Output of a DFT surrogate

ML-r²SCAN+rVV10 run on ordered K4Ba0.5Sr0.5I6 [P-1], (001) slab finished: E_surf = 0.20 J/m2
ML-r²SCAN run on WSb2O6 [P-1], (100) slab finished: E_surf = 0.40 J/m2
ML-r²SCAN run on ZrSc4N5 [I4/m], (001) slab finished: E_surf = 1.44 J/m2
ML-r²SCAN+rVV10 run on NaSi3As3 [P6_3/m], (11-20) slab finished: E_surf = 0.46 J/m2
ML-r²SCAN run on Ir2GaO6 [P4_2/mnm], (100) slab finished: E_surf = 1.90 J/m2
ML-r²SCAN+rVV10 run on La5Te7 [P-1], (-111) slab finished: E_surf = 0.51 J/m2
ML-r²SCAN+rVV10 run on MgAg2SiSe3S [Pc], (11-1) slab finished: E_surf = 0.46 J/m2
ML-r²SCAN run on Pt2Pd2Mg3LaCa [Amm2], (102) slab finished: E_surf = 1.02 J/m2
ML-r²SCAN run on AuIrGa2In2 [P3m1], (01-12) slab finished: E_surf = 0.84 J/m2
ML-r²SCAN run on InZr8K3N4O9 [Cmm2], (110) slab finished: E_surf = 1.01 J/m2
ML-r²SCAN+rVV10 run on GaZn2AgSe4 [I-4], (102) slab finished: E_surf = 0.53 J/m2
ML-r²SCAN run on Fe5LaSi3 [P6_3/m], (11-20) slab finished: E_surf = 1.72 J/m2
ML-r²SCAN run on Co4Ca2NaN6 [P-6m2], (11-22) slab finished: E_surf = 1.08 J/m2
ML-r²SCAN+rVV10 run on Mn2Zr [Fddd], (131) slab finished: E_surf = 2.20 J/m2
ML-r²SCAN run on Co3Ta5 [P4/mmm], (103) slab finished: E_surf = 2.77 J/m2
ML-r²SCAN run on Nb15Os2Ru3 [Fm-3m], (110) surface finished: E_surf = 2.74 J/m2